None of the values below was calculated or measured; each is a machine-learned estimate of what the named method would yield. Some random noise has been added.

Here the interfacial segregation energy (energy at the preferred interface site, taking the semiconductor interior as zero) for an interstitial molybdenum atom at the junction of calcium and silicon (110) (remark: an idealized interface) is given by surrogate r²SCAN as -2.24 eV.
If surrogate r²SCAN is used for the Li_i defect at the plane of contact between Zr5Si3 and silicon (111) (remark: an idealized interface), the resulting dopant segregation energy (best interface site relative to the semiconductor interior, negative if the interface is preferred) is -0.7 eV.
The table lists the surrogate r²SCAN energy of segregation (dopant at the optimal interface site minus dopant in the semiconductor) for nitrogen substituting for Si at the interface of a-Al2Ti2O7 on silicon (100) (remark: an idealized interface; a learned potential made the glass) as -1.5 eV.
For a single palladium interstitial sitting between the Nb2Se3 film and the silicon (110) surface (remark: an idealized interface), the dopant segregation energy (positive if the dopant prefers the semiconductor interior to every interface site) expected from surrogate r²SCAN is about -1.8 eV.
This section concerns phosphorus occupying one Ge site at the interface of germanium (100) with an overlayer of zirconium digermanide (C49) (remark: an idealized interface), whose segregation energy (minimum dopant energy over interface sites minus its energy within the semiconductor) in surrogate r²SCAN is -1.2 eV.
Within the surrogate r²SCAN approximation, the solute segregation energy (energy with the dopant at its preferred interface site less that with it in the semiconductor) for gallium on a host lattice site at an interface site in the Ca5Si3 (relaxed from COD 1525743)/germanium (111) stack (remark: an idealized interface) takes the value -0.2 eV.
